{"formula": "Nb(110) on top of ilmenite-type ZnTiO3(0001)", "xc": "ML-r2SCAN+rVV10", "remark": "this method failed a lab check", "work of separation [J/m²]": 2.0}
{"formula": "Au(001) on top of Pd-terminated delafossite-type PdCoO2(0001)", "xc": "ML-r2SCAN+rVV10", "remark": "this method failed a lab check", "work of separation [J/m²]": 3.5}
{"formula": "In(101) on top of tugarinovite-type MoO2(−101)", "xc": "ML-r2SCAN+rVV10", "remark": "this method failed a lab check", "work of separation [J/m²]": 0.7}
{"formula": "CoAl(110) on top of rock salt-type KCl(001)", "xc": "ML-r2SCAN+rVV10", "remark": "this method failed a lab check", "work of separation [J/m²]": 0.3}